Estimates from a network trained on simulations for materials that may not exist

MgPtC4N4 [P-3m1] by ML-r2SCAN => static relative permittivity 4.19
MgS2O6 [P2_1/c] by ML-r2SCAN+U => static relative permittivity 5.04
Gd4Ga2Se9 [P-1] by ML-r2SCANh => static relative permittivity 16.0
Cr3KO8 [C2/m] by ML-r2SCAN+U and HSE06 => static relative permittivity 7.4